Estimated by a model fitted to DFT

Q: What does ML-estimated HSE06 give for a complex of an Al atom occupying a Hf site and a Cr_i interstitial in o-HfO2 [Pca21]?
A: The binding energy for Al_Hf(-1) + Cr_i(-2) → Al_Hf–Cr_i(-3) is 0.16 eV.

Task: estimate the ML-predicted HSE06 result for the nearest-neighbour pair of Nb occupying one Si site and Li occupying one Si site in α-quartz SiO2.
Answer: defect-pair binding energy for Li_Si(-1) + Nb_Si(+1) → Li_Si–Nb_Si(0) 2.7 eV

Q: What does ML-predicted HSE06 give for Na at an interstitial site directly beside the V_Ge defect in zinc-blende SiGe [F-43m] (an ordered alloy)?
A: The binding energy (attraction positive) for v_Ge(0) + Na_i(+1) → v_Ge–Na_i(+1) is 0.62 eV.

Task: estimate the surrogate HSE06 result for hafnium at a gallium site next to tantalum replacing an indium atom in CuAu-type InGaAs2 (an ordered alloy).
Answer: complex binding energy with E_F at mid-gap -0.23 eV

Task: estimate the estimated HSE06 result for the 1NN complex of Fe on the Al sublattice with Ga at a site normally held by Al in α-Al2O3.
Answer: fixed-charge binding energy (q = +2) -0.02 eV

Q: What does ML-estimated HSE06 give for interstitial N and a single Y atom replacing Zn side by side in wurtzite ZnO?
A: The pair binding energy (Y_Zn(+1) + N_i(+1) → Y_Zn–N_i(+2)) is -0.41 eV.

Task: estimate the ML-HSE06 result for a nearest-neighbor pair of a Cu_i interstitial and Se at a Si site in silicon.
Answer: binding energy when E_F lies at the conduction band's bottom 0.78 eV

Q: What does surrogate HSE06 give for one Se atom in place of a host Si atom directly beside the P_C substitutional defect in 4H-SiC?
A: The charge-conserving binding energy for P_C(+1) + Se_Si(+2) → P_C–Se_Si(+3) is -1.05 eV.

Q: What does estimated r2SCAN give for Ti in interstitial configuration carrying total charge +2 in SnO (tetragonal)?
A: The migration enthalpy is 1.04 eV.

Task: estimate the estimated HSE06 result for the S_O-H_i pair in hexagonal La2O3.
Answer: binding energy when E_F lies at mid-gap 0.5 eV

Task: estimate the ML-predicted HSE06 result for the Ge_Zr-Mg_Hf pair in HfZrO4 [Pc] (an ordered alloy).
Answer: energy released by the reaction Ge_Zr(0) + Mg_Hf(+1) → Ge_Zr–Mg_Hf(+1) 0.85 eV

Q: What does ML-HSE06 give for Al at a Ga site paired with a Li atom occupying a Ga site in zinc-blende GaAs (remark: shallow levels aren't counted)?
A: The position of the 0/-1 level above the VBM is 0.08 eV.